Estimates, from a fitted model

# ML-estimated band gap [eV]; ML-estimated thermal conductivity [W/m·K]
FeBiSO6: 2.4, 2.76
AlInS3 [Cc]: 3.0, 1.39
Mo0.15W0.85Se2: 1.6, 24.3
GeSe0.97S0.03: 1.2, 1.64
Ba0.8Sr0.2F2: 10.2, 3.14
InCu0.94Na0.06GeSe4: 1.5, 1.51
Zn0.94Cd0.06Te: 2.2, 6.0
GeMo1.4Se0.6O6: 2.4, 2.60
K2Ga3CuTe6 [C2/c]: 1.1, 0.92
SrCu2AsS4: 2.2, 0.94
Cu2SrMnS4: 1.1, 1.35
NaEuSi0.9Ge0.1S4: 1.9, 1.49
Mg2MnCl2O3: 2.4, 5.8
Cs0.05TbCu2.95Te3: 0.44, 0.90
Rb6HgS4: 2.4, 0.81
ScSb2S4F: 1.7, 1.07
InAg1.33Na0.42Sb5.75Se11: 1.0, 0.53
AgHgSbS3: 1.8, 0.384
RbHf2InS6: 2.1, 1.54
NaSmSe2: 2.9, 2.39
BaMgTi3SF7: 1.8, 1.98
KV2B3O10: 2.7, 2.99
KErCu2S3: 2.2, 1.29
Cu1.88Li0.12ZnSnS4: 1.5, 3.46
BaGa2GeSe5.92Te0.08: 2.3, 0.63
Cd0.04Ga0.96Sb0.95Te0.05: 0.73, 9.9
Li0.9Zn0.1Ge1.4Ga0.6N3: 3.6, 16.4
NaYAgO3F2: 2.2, 2.49
Cs2SnBr1.4Cl4.6: 4.0, 0.64
Tl0.46Sb1.54Se1.8O1.2: 1.3, 0.80
TmMg3As3: 1.2, 3.42
TlNa2PS4: 2.9, 0.76